scandium tantalate (110) (P2/c) on a calcium sulfide (100) (Fm-3m) substrate by ML-r²SCAN+rVV10 → interfacial dipole 0.39 eV